# Neural-network predictions (not first-principles results)

* K2Hg2IrO6 [C2/m]: ML-r2SCAN meta-GGA CB1–CB2 separation within the CBM spin channel 0.11 eV
* Sr2Mn(HPS4)2(H2PS4)2 [No. 14]: ML-r2SCAN+U CB1–CB2 separation within the CBM spin channel 0.00 eV
* Ba3MoOSe4 [No. 62]: ML-r2SCAN meta-GGA CB1–CB2 separation within the CBM spin channel 0.00 eV
* Cu2Ag2UTe4 [No. 12]: ML-r2SCAN+rVV10 CB1–CB2 separation within the CBM spin channel 0.09 eV
* SrNi2(AsO4)2 [No. 148]: ML-r2SCAN+U CB1–CB2 separation within the CBM spin channel 0.60 eV
* Y6IrBr10 [No. 2]: ML-r2SCAN+rVV10 CB1–CB2 separation within the CBM spin channel 0.70 eV
* Sm2AlCrO6 [No. 14]: ML-r2SCAN+U CB1–CB2 separation within the CBM spin channel 0.01 eV
* BaCuVO4 [No. 4]: ML-r2SCAN+U CB1–CB2 separation within the CBM spin channel 0.01 eV